Rough figures, taken from calculations and perturbed at random

Within approximate HSE06, an Y–Sc defect pair (Y_Al–Sc_Al) in aluminum nitride (AlN) is found to have a transition level above valence band (+1/0) of -0.51 eV. A Sn–Al defect pair (Sn_Hf–Al_Hf) in monoclinic hafnium oxide (P2_1/c) was studied in approximate HSE06, where its binding energy (positive if they attract) (Al_Hf(-1) + Sn_Hf(-2) → Al_Hf–Sn_Hf(-3)) equals -0.34 eV. Within approximate HSE06, Ge on Si's site next to Sb on Si's site in diamond cubic Si (Fd-3m) is found to have a binding energy (positive if they attract) (between neutral defects) of -0.02 eV.